A fitted model's guesses for possibly hypothetical materials (not first-principles results)

We ran ML-r²SCAN+rVV10 on bilayer VPS3 (remark: this method failed a lab check) and found that its work of separation W_sep is 0.26 J m⁻².

When BL YSe3 is calculated with ML-r²SCAN+rVV10 (remark: this method failed a lab check), the work of separation W_sep is 0.37 J m⁻².

We ran ML-r²SCAN+rVV10 on BL ZnFSe3 (remark: this method failed a lab check) and found that its work of separation W_sep is 0.32 J m⁻².

We ran ML-r²SCAN+rVV10 on bilayer CrGeTe3 (remark: this method failed a lab check) and found that its work of separation W_sep is 0.29 J m⁻².

When BL V3TeI7 is calculated with ML-r²SCAN+rVV10 (remark: this method failed a lab check), the work of separation W_sep is 0.23 J m⁻².

When BL Bi2GaI2 is calculated with ML-r²SCAN+rVV10 (remark: this method failed a lab check), the work of separation W_sep is 0.23 J m⁻².

We ran ML-r²SCAN+rVV10 on bilayer Nb3IrS8 (remark: this method failed a lab check) and found that its work of separation W_sep is 0.35 J m⁻².

When BL MoCu2S4 is calculated with ML-r²SCAN+rVV10 (remark: this method failed a lab check), the work of separation W_sep is 0.28 J m⁻².

When BL NbIrTe4 is calculated with ML-r²SCAN+rVV10 (remark: this method failed a lab check), the work of separation W_sep is 0.36 J m⁻².

When BL CoNiTe4 is calculated with ML-r²SCAN+rVV10 (remark: this method failed a lab check), the work of separation W_sep is 0.71 J m⁻².

We ran ML-r²SCAN+rVV10 on bilayer NiTe (remark: this method failed a lab check) and found that its work of separation W_sep is 0.61 J m⁻².

When BL TaRhSe4 is calculated with ML-r²SCAN+rVV10 (remark: this method failed a lab check), the work of separation W_sep is 0.34 J m⁻².

When BL HgGa2Se4 is calculated with ML-r²SCAN+rVV10 (remark: this method failed a lab check), the work of separation W_sep is 0.29 J m⁻².

We ran ML-r²SCAN+rVV10 on bilayer NbNiTe3 (remark: this method failed a lab check) and found that its work of separation W_sep is 0.36 J m⁻².

When BL HfTeSe is calculated with ML-r²SCAN+rVV10 (remark: this method failed a lab check), the work of separation W_sep is 0.29 J m⁻².

When bilayer CdCl2 is calculated with ML-r²SCAN+rVV10 (remark: this method failed a lab check), the work of separation W_sep is 0.18 J m⁻².